Q: What does an ML model of a dielectric-dependent hybrid + spin-orbit coupling give for the junction between PbTiO3 and Sr0.5Ca0.5Zr0.25Sn0.75O3 on LaYO3(001) (remark: this method failed a lab check)?
A: The hole barrier from the first layer into the second is 1.6 eV.

Q: What does an ML model of a dielectric-dependent hybrid + spin-orbit coupling give for the junction between β-AlGaO3 and β-In2O3 on β-Ga2O3(001) (remark: this method failed a lab check)?
A: The hole barrier from the first layer into the second is -0.5 eV.

Task: estimate the ML model of a dielectric-dependent hybrid + spin-orbit coupling result for the junction between PbTixGe1−xO3 (x = 0.5) and Sr0.5Pb0.5Sn0.5Ti0.5O3 on YInO3(001) (remark: this method failed a lab check).
Answer: hole barrier from the first layer into the second 0.2 eV

Task: estimate the ML model of a dielectric-dependent hybrid + spin-orbit coupling result for the junction between BaxPb1−xZrO3 (x = 0.5) and SrSnO3 on PrScO3(001) (remark: this method failed a lab check).
Answer: hole barrier from the first layer into the second 1.2 eV

Task: estimate the ML model of a dielectric-dependent hybrid + spin-orbit coupling result for the junction between LaScO3 and SrHfxTi1−xO3 (x = 0.25) on BaTiO3(001) (remark: this method failed a lab check).
Answer: hole barrier from the first layer into the second -0.1 eV

Task: estimate the ML model of a dielectric-dependent hybrid + spin-orbit coupling result for LaGa0.75Lu0.25O3/BaTi0.25Ge0.75O3 on BaTi0.25Ge0.75O3(001) (remark: this method failed a lab check).
Answer: hole barrier from the first layer into the second 0.2 eV

Task: estimate the ML model of a dielectric-dependent hybrid + spin-orbit coupling result for the junction between La0.5Bi0.5Ga0.5In0.5O3 and Ba0.5Ca0.5Sn0.75Ge0.25O3 on NaTa0.75Nb0.25O3(001) (remark: this method failed a lab check).
Answer: hole barrier from the first layer into the second 1.5 eV

Q: What does an ML model of a dielectric-dependent hybrid + spin-orbit coupling give for the junction between KxNa1−xTaO3 (x = 0.5) and YScO3 on PrScO3(001) (remark: this method failed a lab check)?
A: The hole barrier from the first layer into the second is 0.0 eV.

Task: estimate the ML model of a dielectric-dependent hybrid + spin-orbit coupling result for the junction between BaxCa1−xTiO3 (x = 0.5) and PbTiO3 on SrTiO3(001) (remark: this method failed a lab check).
Answer: hole barrier from the first layer into the second -1.0 eV

Task: estimate the ML model of a dielectric-dependent hybrid + spin-orbit coupling result for the junction between SrZrxSn1−xO3 (x = 0.75) and PbZrO3 on SrTiO3(001) (remark: this method failed a lab check).
Answer: hole barrier from the first layer into the second -1.4 eV

Q: What does an ML model of a dielectric-dependent hybrid + spin-orbit coupling give for the junction between SrZrxSn1−xO3 (x = 0.75) and AgNbO3 on La0.5Y0.5ScO3(001) (remark: this method failed a lab check)?
A: The hole barrier from the first layer into the second is -1.4 eV.

Q: What does an ML model of a dielectric-dependent hybrid + spin-orbit coupling give for the junction between BaxPb1−xTiO3 (x = 0.5) and K0.5Ag0.5Ta0.5Nb0.5O3 on NdScO3(001) (remark: this method failed a lab check)?
A: The hole barrier from the first layer into the second is 0.5 eV.

Task: estimate the ML model of a dielectric-dependent hybrid + spin-orbit coupling result for the junction between β-Al0.5In0.25Ga1.25O3 and β-(AlxGa1−x)2O3 (x = 0.625) on β-AlIn0.25Ga0.75O3(−201) (remark: this method failed a lab check).
Answer: hole barrier from the first layer into the second 0.5 eV

Q: What does an ML model of a dielectric-dependent hybrid + spin-orbit coupling give for the junction between KTaO3 and SrxPb1−xHfO3 (x = 0.5) on PrScO3(001) (remark: this method failed a lab check)?
A: The hole barrier from the first layer into the second is -0.9 eV.

Task: estimate the ML model of a dielectric-dependent hybrid + spin-orbit coupling result for SrSnO3/NaSbO3 on NdGaO3(001) (remark: this method failed a lab check).
Answer: hole barrier from the first layer into the second 0.3 eV

Q: What does an ML model of a dielectric-dependent hybrid + spin-orbit coupling give for β-Al1.5Ga0.5O3/β-Al1.25Ga0.75O3 on β-Al0.75In0.5Ga0.75O3(001) (remark: this method failed a lab check)?
A: The hole barrier from the first layer into the second is -0.1 eV.

Task: estimate the ML model of a dielectric-dependent hybrid + spin-orbit coupling result for the junction between BaHfxTi1−xO3 (x = 0.75) and SrSnO3 on SrTiO3(001) (remark: this method failed a lab check).
Answer: hole barrier from the first layer into the second 0.5 eV

Q: What does an ML model of a dielectric-dependent hybrid + spin-orbit coupling give for SrHfO3/KNbO3 on PbZr0.5Ti0.5O3(001) (remark: this method failed a lab check)?
A: The hole barrier from the first layer into the second is -0.5 eV.

Task: estimate the ML model of a dielectric-dependent hybrid + spin-orbit coupling result for the junction between BiAlxSc1−xO3 (x = 0.75) and LaAlxLu1−xO3 (x = 0.5) on KTaO3(001) (remark: this method failed a lab check).
Answer: hole barrier from the first layer into the second 0.3 eV

Task: estimate the ML model of a dielectric-dependent hybrid + spin-orbit coupling result for the junction between BiAlxLu1−xO3 (x = 0.25) and KTaO3 on PbZr0.5Hf0.5O3(001) (remark: this method failed a lab check).
Answer: hole barrier from the first layer into the second 0.7 eV

Q: What does an ML model of a dielectric-dependent hybrid + spin-orbit coupling give for the junction between CaxPb1−xSnO3 (x = 0.5) and KxNa1−xTaO3 (x = 0.5) on SrTiO3(001) (remark: this method failed a lab check)?
A: The hole barrier from the first layer into the second is 1.0 eV.

Task: estimate the ML model of a dielectric-dependent hybrid + spin-orbit coupling result for β-AlGaO3/β-Ga2O3 on β-Al0.5Ga1.5O3(001) (remark: this method failed a lab check).
Answer: hole barrier from the first layer into the second -0.1 eV

Task: estimate the ML model of a dielectric-dependent hybrid + spin-orbit coupling result for the junction between β-(InxGa1−x)2O3 (x = 0.125) and β-(AlxGa1−x)2O3 (x = 0.375) on β-Al1.25In0.25Ga0.5O3(001) (remark: this method failed a lab check).
Answer: hole barrier from the first layer into the second 0.1 eV

Task: estimate the ML model of a dielectric-dependent hybrid + spin-orbit coupling result for the junction between β-Al1.25In0.25Ga0.5O3 and β-Al0.25In0.5Ga1.25O3 on β-Al1.5Ga0.5O3(−201) (remark: this method failed a lab check).
Answer: hole barrier from the first layer into the second -0.5 eV

Task: estimate the ML model of a dielectric-dependent hybrid + spin-orbit coupling result for the junction between LaAlxY1−xO3 (x = 0.5) and PbSnxTi1−xO3 (x = 0.75) on PrScO3(001) (remark: this method failed a lab check).
Answer: hole barrier from the first layer into the second -0.7 eV

Q: What does an ML model of a dielectric-dependent hybrid + spin-orbit coupling give for LaGaO3/K0.5Ag0.5NbO3 on CaHfO3(001) (remark: this method failed a lab check)?
A: The hole barrier from the first layer into the second is -0.5 eV.

Task: estimate the ML model of a dielectric-dependent hybrid + spin-orbit coupling result for the junction between KTaxNb1−xO3 (x = 0.5) and NaTaO3 on SrTiO3(001) (remark: this method failed a lab check).
Answer: hole barrier from the first layer into the second 0.2 eV

Q: What does an ML model of a dielectric-dependent hybrid + spin-orbit coupling give for AgTaO3/Sr0.5Pb0.5ZrO3 on AgNbO3(001) (remark: this method failed a lab check)?
A: The hole barrier from the first layer into the second is -0.5 eV.

Q: What does an ML model of a dielectric-dependent hybrid + spin-orbit coupling give for KNbO3/NaTa0.5Sb0.5O3 on SrZr0.25Ti0.75O3(001) (remark: this method failed a lab check)?
A: The hole barrier from the first layer into the second is 0.6 eV.

Task: estimate the ML model of a dielectric-dependent hybrid + spin-orbit coupling result for the junction between β-(AlxIn1−x)2O3 (x = 0.75) and β-LuGaO3 on β-Al1.25Ga0.75O3(001) (remark: this method failed a lab check).
Answer: hole barrier from the first layer into the second -0.5 eV

Q: What does an ML model of a dielectric-dependent hybrid + spin-orbit coupling give for the junction between β-(AlxGa1−x)2O3 (x = 0.25) and β-AlxIn1−xGaO3 (x = 0.75) on β-In0.25Ga1.75O3(−201) (remark: this method failed a lab check)?
A: The hole barrier from the first layer into the second is 0.0 eV.

Q: What does an ML model of a dielectric-dependent hybrid + spin-orbit coupling give for the junction between β-(AlxGa1−x)2O3 (x = 0.125) and β-AlxIn1−xGaO3 (x = 0.5) on β-AlIn0.25Ga0.75O3(001) (remark: this method failed a lab check)?
A: The hole barrier from the first layer into the second is -0.3 eV.